{"compound": "SnS₂", "space_group": "P6₃mc", "system": "N_S", "method": "ML-r²SCAN+rVV10 with HSE06 band edges", "remark": "further charges may be stable", "(0/1-) acceptor level above the valence band [eV]": 1.37}
{"compound": "BaBi₂O₆", "space_group": "P-31m", "system": "Sn_Bi", "method": "ML-HSE", "remark": "further charges may be stable", "(0/1-) acceptor level above the valence band [eV]": 1.21}
{"compound": "pyrite-type SiN₂", "system": "O_N", "method": "ML-r²SCAN with HSE06 band edges", "remark": "further charges may be stable", "(0/1-) acceptor level above the valence band [eV]": 2.46}
{"compound": "Zn₂GaO₂N", "space_group": "Cmc2₁", "system": "P_N", "method": "ML-HSE", "remark": "further charges may be stable", "(0/1-) acceptor level above the valence band [eV]": 3.25}
{"compound": "CdZnSe2", "space_group": "I-42d", "system": "As on Se's site", "method": "ML-r²SCAN+rVV10 with HSE06 band edges", "remark": "further charges may be stable", "(0/1-) acceptor level above the valence band [eV]": 0.73}
{"compound": "Zr26MoO54", "space_group": "Fm-3m", "system": "N on O's site", "method": "ML-DD-RSH-CAM", "remark": "further charges may be stable", "(0/1-) acceptor level above the valence band [eV]": 1.96}
{"compound": "chalcopyrite CuBS₂", "system": "As_S", "method": "ML-r²SCAN with HSE06 band edges", "remark": "further charges may be stable", "(0/1-) acceptor level above the valence band [eV]": 1.24}
{"compound": "PdGeSe₃", "space_group": "C2/m", "system": "Va_Se", "method": "ML-HSE", "remark": "further charges may be stable", "(0/1-) acceptor level above the valence band [eV]": 1.27}
{"compound": "ScTaO₄", "space_group": "P2/c", "system": "Mg_Sc", "method": "ML-DD-RSH-CAM", "remark": "further charges may be stable", "(0/1-) acceptor level above the valence band [eV]": 1.78}
{"compound": "MgTiO3", "space_group": "R-3", "system": "interstitial H", "method": "ML-DD-RSH-CAM", "remark": "further charges may be stable", "(0/1-) acceptor level above the valence band [eV]": 5.73}
{"compound": "Er₂HfS₅", "space_group": "Pnma", "system": "Ti_Er", "method": "ML-r²SCAN with HSE06 band edges", "remark": "further charges may be stable; 4f levels left out", "(0/1-) acceptor level above the valence band [eV]": 1.83}
{"compound": "Ca₂TiSnSi₂O₁₀", "space_group": "P-1", "system": "Li_Ca", "method": "ML-HSE", "remark": "further charges may be stable", "(0/1-) acceptor level above the valence band [eV]": 1.14}